Crystal  Space group  System  Theory  Result
Rb3LiPb4  Pmmn  -  ML-HSE  predicted SOC-corrected minimum direct gap 0.72 eV
TiBeSi<sub>2</sub>Ni<sub>10</sub>Ge<sub>2</sub>  Amm2  -  ML-r²SCAN  ε<sub>2</sub> at 633 nm 22.9
Fr<sub>2</sub>KCrH<sub>6</sub>  P-3m1  -  ML-r²SCAN  E(VB) − E(VB−1) in the spin channel of the valence-band maximum 0.001 eV
Pd<sub>3</sub>Zn<sub>4</sub>  R-3m  -  ML-r²SCAN  density of states at the Fermi level 0.330 per eV per atom
interface of ZnSe<sub>0.75</sub>S<sub>0.25</sub> with ZnTe<sub>0.375</sub>S<sub>0.625</sub> grown on GaAs(001)  -  -  ML-HSE06 + SOC  predicted energy gap of the second layer 2.04 eV
Ir(111) on Ta-ended Ta2B(001) (CuAl2 structure)  -  -  ML-r2SCAN+rVV10  interfacial distance 2.23 angstrom
SbH<sub>4</sub>PO<sub>4</sub>F<sub>6</sub>  C2/c  -  ML-r2SCAN and r2SCAN+rVV10  ε<sub>0</sub> − ε<sub>∞</sub> 2.31
KYIn<sub>3</sub>SiS<sub>7</sub>  P-1  -  ML-r2SCAN+rVV10  rate of change of the band gap with pressure -35 meV/GPa
Fe6Mn2P  P-62m  -  ML-r²SCAN  slope of ln(magnetic moment) vs. ln(volume) 0.72
Mg<sub>7</sub>In<sub>4</sub>  P-6m2  -  ML-r²SCAN  ε<sub>1</sub> at 633 nm -20.2
SrTh(TiN2)3  R3  -  ML-r2SCAN + SOC  hole-band spin splitting 3.32 meV
Sr<sub>2</sub>NiSbO<sub>6</sub>  C2/m  -  ML-r2SCAN+U  slope of ln(magnetic moment) vs. ln(volume) 1.36
SrBr<sub>2</sub>  P-62m  at 300 K  ML-r2SCAN+rVV10  100 × τ<sub>4ph</sub>⁻¹/τ<sub>total</sub>⁻¹ for heat-carrying modes 15.2
Sc<sub>4</sub>Ni<sub>2</sub>CIn  R-3m  -  ML-r²SCAN  interband ε<sub>2</sub> at 0.75 eV 36.2
Fe<sub>5</sub>Se<sub>8</sub>  P-3m1  -  ML-r²SCAN  shear-wave speed c<sub>s</sub> 1.88 km/s
Sb<sub>2</sub>Pt<sub>4</sub>AlSn  Amm2  -  ML-r²SCAN  electronic density of states N(E<sub>F</sub>) with SO coupling 0.314 per eV per atom